Q: What does an ML model of a learned potential give for amorphous Si52Ta48 oxynitride with 12% N?
A: The ρ_mass is 4.66 g/cm3.

Task: estimate the ML model of a learned potential result for a-(MgO)0.52(SiO2)0.324(Al2O3)0.156.
Answer: ρ_mass 2.73 g/cm3

Q: What does an ML model of a learned potential give for a-As37Sb9Se6S48 (at.%)?
A: The ρ_mass is 3.46 g/cm3.

Task: estimate the ML model of a learned potential result for a-(SiO2)0.727(Ta2O5)0.212(MgO)0.061.
Answer: ρ_mass 3.96 g/cm3

Task: estimate the ML model of a learned potential result for amorphous Si56Y36Mg8 oxide.
Answer: ρ_mass 3.45 g/cm3

Q: What does an ML model of a learned potential give for a-(TiO2)0.74(SiO2)0.26?
A: The ρ_mass is 3.61 g/cm3.

Q: What does an ML model of a learned potential give for amorphous Ge13As38Se49?
A: The ρ_mass is 4.21 g/cm3.

Task: estimate the ML model of a learned potential result for amorphous Sb73La20Mg7 oxide.
Answer: ρ_mass 4.83 g/cm3